ML estimates for known or invented materials (not calculations):

* Cl2SbZr3 (space group Cmcm): ML-r²SCAN+rVV10 Poisson ratio 0.281